Estimates from a network trained on simulations for materials that may not exist

Calculations on Hf2VSe6 (C2/m) with ML-r²SCAN+rVV10 yield an elastic tensor component C13 of 20 GPa.

With ML-r²SCAN, we obtain for monoclinic Ca2MoSi (P2_1/m) a cohesive energy of the solid of 3.81 eV/atom.

Calculations on MgSnAsPt4 (P1) with ML-r²SCAN yield an elastic tensor component C44 of 46.3 GPa.

With ML-r²SCAN, we obtain for monoclinic GeO9Sb4 (P2/c) a stabilisation energy of the electron polaron of 154 meV.